Rough figures, taken from calculations and perturbed at random.

Our approximate HSE06 estimate of the binding energy Eb for neutral defects (energy cost of separating the pair) for a vacancy on the oxygen sublattice neighboring a vacancy on the indium sublattice in bixbyite indium oxide (Ia-3, no. 206) is 3.3 eV.
Estimated solute-vacancy binding energy (positive when binding is favorable) for Au migration by the vacancy mechanism in Mo (Im-3m, bcc, on Mo's site, paired with a vacancy of Mo) (approximate r2SCAN): about 0.7 eV.
For a bilayer with BiOBr on top of WSi2N4, the ΔEc (BiOBr relative to WSi2N4) at the approximate r2SCAN+rVV10 with HSE06 band edges level of theory is -2.10 eV.
This section concerns substitutional As on Si site 8, coordinated by 4 Ti and 5 Si, on the film side of the interface between Si and amorphous Ti0.50Si0.50 (wide sample 4), whose change in electron barrier height (ΔΦB,n) in approximate HSE06 + SOC is -0.05 eV.
Modelling orthorhombic SrSnO3 (010)/trigonal BaMg2Bi2 (0001) with approximate r2SCAN+rVV10 with HSE06 band edges, one finds that the ΔEv (SrSnO3 relative to BaMg2Bi2) is -3.97 eV.
For a vacancy on the oxygen sublattice neighboring a tin atom occupying a silicon lattice site in low quartz (silica), the binding energy Eb for neutral defects (energy cost of separating the pair) expected from approximate HSE06 is about 2.03 eV.
Using approximate r2SCAN+rVV10 with HSE06 band edges, we find that the ΔEv (WTe2 relative to Mo0.25W0.75S2) for Mo0.25W0.75S2 on WTe2 (remark: this method failed a lab check: barrier for holes) is 1.24 eV.
As for an amorphous Ti0.50(Si,Ge)0.50 contact to Si0.5Ge0.5 with Ge replaced by S in the film (site 8 of wide sample 3, neighbors: 4 Ti, 2 Ge), the E_seg relative to the bulk with approximate r2SCAN (VASP, relaxed) comes out at about -3.34 eV.
